Estimates for ideal, clean interfaces

1. Im-3m Nb(111) on Fm-3m Al(110): estimated r2SCAN+rVV10 work of separation 4.32 J/m²
2. Nb3Si2(100)/Ta2Te3(20-1) junction: estimated r2SCAN+rVV10 work of separation 1.64 J/m²
3. t-HfO2(100)/BiOF(001) junction: estimated r2SCAN+rVV10 work of separation 0.84 J/m²
4. Sr2Nb2O7(010)/BaMg2As2(0001) junction: estimated r2SCAN+rVV10 work of separation 0.99 J/m²
5. R3m NiS(11-20) on Pm-3m ZrRh3(110): estimated r2SCAN+rVV10 work of separation 2.79 J/m²
6. Sb2Se3(101)/KNbO3(010) junction: estimated r2SCAN+rVV10 work of separation 0.43 J/m²
7. Fm-3m YB12(111) on P4/mmm FePt(001): estimated r2SCAN+rVV10 work of separation 6.16 J/m²
8. BaMoO3(111)/YNi2(111) junction: estimated r2SCAN+rVV10 work of separation 2.64 J/m²
9. Pt(100)/V6Si5(010) junction: estimated r2SCAN+rVV10 work of separation 5.44 J/m²
10. Pa(110)/RbO(001) junction: estimated r2SCAN+rVV10 (remark: this method failed a lab check: work of separation) work of separation 0.99 J/m²
11. Nb3Sn(100)/Ta(110) junction: estimated r2SCAN+rVV10 work of separation 4.17 J/m²
12. hexagonal NbN(10-10)/SnTe(100) junction: estimated r2SCAN+rVV10 (remark: this method failed a lab check: work of separation) work of separation 0.55 J/m²
13. Be(0001)–Ta-terminated TaN(0001) (ε-TaN structure) interface: estimated r2SCAN+rVV10 (remark: this method has passed no lab check, and failed one on pairs that react) work of separation 4.76 J/m²
14. Ge2As2Te5(0001)/Na2S(111) junction: estimated r2SCAN+rVV10 work of separation 0.26 J/m²
15. TiAlN2(110) [rock salt (100)]/SrNbO3(010) junction: estimated r2SCAN+rVV10 work of separation 3.24 J/m²
16. TiN(100)/V8N(100) junction: estimated r2SCAN+rVV10 work of separation 3.6 J/m²